PdSn4/Si (111) stack
functional: ML-r²SCAN with HSE06 band edges
remark: this method failed a lab check
Schottky barrier height for electrons: 0.68 eV

Sn4As3/ZnSe (001) stack
functional: ML-r²SCAN with HSE06 band edges
remark: this method failed a lab check
Schottky barrier height for electrons: 1.07 eV

Sn/BP (001) stack
functional: ML-r²SCAN with HSE06 band edges
remark: this method failed a lab check
Schottky barrier height for electrons: 1.02 eV

PdSn3/ZnO (000-1) stack
functional: ML-r²SCAN with HSE06 band edges
remark: this method failed a lab check
Schottky barrier height for electrons: 0.27 eV

RhTe2/AlGaN2 (0001) stack
functional: ML-r²SCAN with HSE06 band edges
remark: this method failed a lab check
Schottky barrier height for electrons: 1.23 eV

TaB on InAlP2(001)
functional: ML-r²SCAN with HSE06 band edges
remark: this method failed a lab check
Schottky barrier height for electrons: 1.14 eV

Zr/O-terminated diamond (001) stack
functional: ML-r²SCAN with HSE06 band edges
remark: this method failed a lab check
Schottky barrier height for electrons: 3.31 eV

NbPt2/AlGaAs2 (001) stack
functional: ML-r²SCAN with HSE06 band edges
remark: this method failed a lab check
Schottky barrier height for electrons: 0.92 eV

Hf2Ni/O-terminated diamond (001) stack
functional: ML-r²SCAN with HSE06 band edges
remark: this method failed a lab check
Schottky barrier height for electrons: 2.82 eV

Nb6C5 on Si(111)
functional: ML-r²SCAN with HSE06 band edges
remark: this method failed a lab check
Schottky barrier height for electrons: 0.35 eV

ZrGa/InP (001) stack
functional: ML-r²SCAN with HSE06 band edges
remark: this method failed a lab check
Schottky barrier height for electrons: 0.30 eV

NiSb2/AlSb (001) stack
functional: ML-r²SCAN with HSE06 band edges
remark: this method failed a lab check
Schottky barrier height for electrons: 1.08 eV